Values estimated by a neural network.

ML-r2SCAN with HSE06 band edges run on orthorhombic perovskite gadolinium orthogallate, Gd vacancy defect (v(Gd)), under the most favorable growth conditions for the defect (remark: further charges may be stable) finished: formation energy ΔEf with the Fermi level at the center of the bandgap = 1.2 eV
an ML model of the study of a defect (r2SCAN+rVV10, against HSE06's band edges) run on SrZnGa2S5 (P212121), interstitial H (remark: further charges may be stable) finished: defect formation energy for a midgap Fermi level, minimized over the allowed atomic chemical potentials = 1.4 eV
ML-r2SCAN+rVV10 with HSE06 band edges run on CaAgTe3As5S6 (No. 113), Ca-on-Ag antisite (Ca(Ag)), under the most favorable growth conditions for the defect (remark: further charges may be stable) finished: formation energy ΔEf with the Fermi level at the center of the bandgap = 1.0 eV
ML-r2SCAN+rVV10 with HSE06 band edges run on CaPTe3 (No. 14), C incorporated on the P sublattice (C(P)), under the most favorable growth conditions for the defect (remark: further charges may be stable) finished: formation energy ΔEf with the Fermi level at the center of the bandgap = 2.1 eV
ML-r2SCAN with HSE06 band edges run on MgGa2SiAs4 (No. 121), As vacancy defect (v(As)), under the most favorable growth conditions for the defect (remark: further charges may be stable) finished: formation energy ΔEf with the Fermi level at the center of the bandgap = 2.8 eV
ML-r2SCAN with HSE06 band edges run on Rb2Na4Zn3GeAs2O12 (No. 7), As vacancy defect (v(As)), under the most favorable growth conditions for the defect (remark: further charges may be stable) finished: formation energy ΔEf with the Fermi level at the center of the bandgap = 5.5 eV
ML-r2SCAN with HSE06 band edges run on Ba4Sr4Bi15SbO48 (No. 99), Ba-on-Sb antisite (Ba(Sb)), under the most favorable growth conditions for the defect (remark: further charges may be stable) finished: formation energy ΔEf with the Fermi level at the center of the bandgap = 5.3 eV
ML-r2SCAN+rVV10 with HSE06 band edges run on GaSb (gallium(III) antimonide) (No. 186), Mg incorporated on the Ga sublattice (Mg(Ga)), under the most favorable growth conditions for the defect (remark: further charges may be stable) finished: formation energy ΔEf with the Fermi level at the center of the bandgap = 0.2 eV